# A fitted model's guesses for possibly hypothetical materials

With ML-r²SCAN, we obtain for the NiTi–amorphous SiO2 interface (remark: a learned potential made the glass; this method failed a lab check) a metal gate effective work function of 3.87 eV.

With ML-r²SCAN, we obtain for the crystalline Lu3Mg–amorphous ZrO2 interface (remark: a learned potential made the glass; this method failed a lab check) a metal gate effective work function of 3.50 eV.

With ML-r²SCAN, we obtain for the IrNb–amorphous Al2O3 interface (remark: a learned potential made the glass; this method failed a lab check) a metal gate effective work function of 4.07 eV.

Calculations on crystalline MnLuMo2 on amorphous ZrO2 with 2 O/nm² between them with ML-r²SCAN (remark: a learned potential made the glass; this method failed a lab check) yield a metal gate effective work function of 3.65 eV.

With ML-r²SCAN, we obtain for Ag3Ru on amorphous SiO2 (remark: a learned potential made the glass; this method failed a lab check) a metal gate effective work function of 4.02 eV.

With ML-r²SCAN, we obtain for Zn3Ru on amorphous HfO2 (remark: a learned potential made the glass; this method failed a lab check) a metal gate effective work function of 3.75 eV.

With ML-r²SCAN, we obtain for the largely disordered Ba3Mg–amorphous ZrO2 interface (remark: a learned potential made the glass; this method failed a lab check) a metal gate effective work function of 3.50 eV.

With ML-r²SCAN, we obtain for the RhIn–amorphous ZrO2 interface (remark: a learned potential made the glass; this method failed a lab check) a metal gate effective work function of 4.15 eV.

With ML-r²SCAN, we obtain for the Sc3Bi–amorphous SiO2 interface (remark: a learned potential made the glass; this method failed a lab check) a metal gate effective work function of 3.44 eV.

Calculations on the crystalline Pd3Ir–amorphous ZrO2 interface with ML-r²SCAN (remark: a learned potential made the glass; this method failed a lab check) yield a metal gate effective work function of 4.99 eV.

Calculations on the Al3Ta–amorphous SiO2 interface with ML-r²SCAN (remark: a learned potential made the glass; this method failed a lab check) yield a metal gate effective work function of 3.98 eV.

Calculations on the SrZr–amorphous HfSiO4 interface with ML-r²SCAN (remark: a learned potential made the glass; this method failed a lab check) yield a metal gate effective work function of 3.65 eV.

Calculations on Lu3Ca on amorphous Al2O3 with ML-r²SCAN (remark: a learned potential made the glass; this method failed a lab check) yield a metal gate effective work function of 3.29 eV.

With ML-r²SCAN, we obtain for crystalline MoHfC2 on amorphous HfO2 (remark: a learned potential made the glass; this method failed a lab check) a metal gate effective work function of 4.16 eV.

Calculations on the BaOs–amorphous SiO2 interface with ML-r²SCAN (remark: a learned potential made the glass; this method failed a lab check) yield a metal gate effective work function of 2.83 eV.

With ML-r²SCAN, we obtain for crystalline Mo3NbC4 on amorphous Al2O3 (remark: a learned potential made the glass; this method failed a lab check) a metal gate effective work function of 4.18 eV.